ML-DFT (r2SCAN) gives the (1-10) surface of HfPd6Cu5 [P1] a WF of 4.65 eV. ML-r²SCAN+U and HSE06 predicts that monoclinic V<sub>12</sub>NiSr<sub>3</sub>O<sub>32</sub> [No. 8] has a static ε<sub>r</sub> of 16.8. ML-HSE06+SOC predicts that the interface of Al<sub>0.625</sub>Ga<sub>0.375</sub>As<sub>0.1875</sub>P<sub>0.8125</sub> with In<sub>0.125</sub>Al<sub>0.8125</sub>Ga<sub>0.0625</sub>P on AlAs<sub>0.1875</sub>P<sub>0.8125</sub>(001) (remark: this method failed a lab check) has a conduction band lineup (second layer measured from the first layer) of -0.14 eV. ML-DFT (r2SCAN) predicts that Ca7B2 [Fm-3m] has a predicted band-gap energy of 0.00 eV. ML-DFT (r2SCAN) predicts that the (110) surface of tetragonal CuIr<sub>3</sub> [No. 123] has a WF of 5.13 eV. ML-DFT (r2SCAN) predicts that Sc7Mg5 [Cm] has a shear modulus of elasticity of 25.5 GPa. ML-DFT (r2SCAN) gives NH4RbSO4 [Pnma, #62] an average electron effective mass of 0.52 m₀. ML-DFT (r2SCAN) predicts that amorphous Si68Ta32 oxynitride with 36% N (remark: a learned potential made the glass) has a low-frequency dielectric constant of 9.3. ML-r²SCAN+rVV10 predicts that rhombohedral Ba<sub>3</sub>GeSe<sub>3</sub>S [No. 160] has a predicted band-gap energy of 1.67 eV. ML-r²SCAN with hybrid band edges gives an a-Hf<sub>0.6</sub>Lu<sub>0.4</sub>O<sub>1.8</sub>/InP stack (remark: a learned potential made the glass; this method failed a lab check) a conduction band offset (CBO, the insulator relative to the semiconductor) of 2.65 eV. ML-hybrid DFT (HSE06) predicts that InTi5Se8 [C2/m] has a predicted band-gap energy of 0.40 eV. ML-DFT (r2SCAN) gives Ba2Ta21Nb7C29 [Immm] a formation energy of -0.59 eV/atom. an ML model of the study of a defect (r²SCAN+rVV10, against HSE06's band edges) gives fluorine in an interstitial position in tetragonal GaCd<sub>2</sub>AgTe<sub>4</sub> [No. 121] (remark: further charges may be stable) an E<sub>form</sub> (mid-gap Fermi level, growth conditions favoring the defect) of 0.81 eV. ML-r²SCAN+rVV10 predicts that Mg<sub>4</sub>Nb<sub>2</sub>O<sub>9</sub>(0001) (P-3c1) on top of YbIn(100) (Pm-3m), lattice match 3 (remark: this method failed a lab check) has a W<sub>sep</sub> of 2.22 J/m2. ML-r²SCAN with HSE06's shift predicts that amorphous silicon strontium niobium oxide (Si/(Si+Sr+Nb) = 0.39, Nb/(Si+Sr+Nb) = 0.21) (remark: a learned potential made the glass; this method failed a lab check) has a predicted optical band gap E<sub>g</sub> from the Tauc plot of 4.81 eV. ML-DFT (r2SCAN) gives Hf3NiCu2 [P2/m] a bulk modulus of 141 GPa. ML-r²SCAN, quasi-harmonic to first order gives Cs2LiIrF6 [Fm-3m] a mean linear thermal expansion coefficient at 300 K from r2SCAN of 30.4 10⁻⁶/K. ML-r²SCAN+rVV10 gives amorphous Ag47Si25Zr18Zn10 oxide (remark: a learned potential made the glass) an energy of formation of -2.18 eV/atom. ML-DFT (r2SCAN) gives the (211) surface of HfPtAl [Imma] a WF of 4.20 eV. ML-HSE06+SOC gives MgTe/Mg0.1875Hg0.8125O on GaN(0001) (remark: this method failed a lab check) a valence band lineup (first layer measured from the second layer) of 0.26 eV. ML-r²SCAN with HSE06 band edges predicts that ZrB12 on Si(110), with segregated Sn (remark: this method failed a lab check) has a Schottky barrier height for electrons of 0.36 eV. ML-r²SCAN+rVV10 gives GdNi3(CdF4)8 [P-1] a formation energy of -2.33 eV/atom. ML-r²SCAN+U+rVV10 gives triclinic CoNaCsCl<sub>4</sub> [No. 2] a hole effective mass m<sub>h</sub>* of 11.2 m₀. ML-DFT (r2SCAN) gives amorphous Fe–Co–Nb–P alloy (41 at.% Fe, 38 at.% Co, 8 at.% Nb and 13 at.% P) (remark: a learned potential made the glass; the modulus is about 15% above a fully relaxed glass's) an E-modulus of 155 GPa.